## MgCuSn in P-6m2, Sn migration by the interstitial mechanism, path: the easiest
ML-r2SCAN on a learned potential's paths results
migration barrier: 0.31 eV

## cubic F7MgTa in Pa-3, W_Ta
ML-DD-RSH-CAM results
remark: further charges may be stable
transition level above valence band (0/-1): 8.49 eV

## Ag2Pd3Pt3Se2 in R3m
ML-r2SCAN results
shear modulus: 36.1 GPa

## orthorhombic CuGa5Rh6 in Cmmm, (100) facet
ML-r2SCAN results
work function: 4.79 eV

## beta-MnNa2O7P2, (11-1) facet
ML-r2SCAN+U results
ionization energy: 5.27 eV

## Li3La2YS6 in C2/m
ML-r2SCAN+rVV10 results
mean electron effective mass: 0.59 m_e

## ScHfAl5 in P4/mmm
ML-r2SCAN+rVV10 results
shear modulus: 68 GPa

## amorphous Fe72P10Zr18
ML-r2SCAN results
remark: a learned potential made the glass; the modulus is about 15% above a fully relaxed glass's
Young's modulus: 128 GPa

## orthorhombic Cu3HfPt4W6 in Amm2
ML-r2SCAN results
plasma frequency: 3.20 eV

## double perovskite Ba2NbO6Tm, H_i, under the most favorable growth conditions for the defect
ML-r2SCAN with HSE06 band edges results
remark: further charges may be stable
formation energy with Fermi level in mid gap: 0.72 eV

## triclinic B28C2Ga2Na2Y in P-1
ML-r2SCAN results
bulk modulus: 180 GPa

## hexagonal Ta2AlC(0001) on a monoclinic ZrO2(11-1) substrate
ML-r2SCAN+rVV10 with HSE06 band edges results
remark: this method failed a lab check
electron barrier: 1.02 eV